Rough figures, taken from calculations and perturbed at random.

Using approximate r2SCAN+rVV10 with HSE06 band edges, we find that the valence band discontinuity ΔEv (positive if higher in the film) for P-4m2 Si3Ge(110) [diamond structure (100)] on I4/mmm Ba2ZrS4(001) is 1.40 eV.
Question: For the BaCu₂Se₂(001)/Ba₃P₁₄(10-1) heterojunction, what is the valence band discontinuity ΔEv (positive if higher in the film) in approximate r2SCAN+rVV10 with HSE06 band edges? Answer: about 0.89 eV.
Result for the HfSiO₄(100)/K₂PdCl₆(111) heterojunction, approximate r2SCAN+rVV10 with HSE06 band edges level, valence band discontinuity ΔEv (positive if higher in the film): -0.87 eV.
Based on approximate r2SCAN+rVV10 with HSE06 band edges, the valence band discontinuity ΔEv (positive if higher in the film) for the Cu₂WS₄(001)/RuS₂(100) heterojunction is estimated at 0.01 eV.
The approximate r2SCAN+rVV10 with HSE06 band edges value of the valence band discontinuity ΔEv (positive if higher in the film) for the P₂O₅(100)/orthorhombic BaTiO₃(010) heterojunction is about -1.42 eV.
Q: What is the approximate r2SCAN+rVV10 with HSE06 band edges valence band discontinuity ΔEv (positive if higher in the film) for the AlN(10-10)/Al₄CO₄(110) heterojunction? A: about -0.1 eV.
The approximate r2SCAN+rVV10 with HSE06 band edges result for the valence band discontinuity ΔEv (positive if higher in the film) of the RbErO₂(0001)/Ca₃GeO(110) heterojunction (remark: 4f levels left out) is -1.04 eV.
The entry for Cm ScAl3N4(010) [wurtzite (11-20)] on R-3c Ga2O3(01-12) records the approximate r2SCAN+rVV10 with HSE06 band edges valence band discontinuity ΔEv (positive if higher in the film) as about 1.2 eV.
The approximate r2SCAN+rVV10 with HSE06 band edges functional places the valence band discontinuity ΔEv (positive if higher in the film) for the Si(110)/Cu₂SiSe₃(010) heterojunction at about 0.3 eV.
Checked the approximate r2SCAN+rVV10 with HSE06 band edges valence band discontinuity ΔEv (positive if higher in the film) for the Ga₂AsP(100) [zincblende (110)]/ScF₃(110) heterojunction and got 5.77 eV.
Turning to the Cu₂HgGeS₄(001)/CaGeN₂(001) heterojunction, the approximate r2SCAN+rVV10 with HSE06 band edges valence band discontinuity ΔEv (positive if higher in the film) amounts to 0.4 eV.
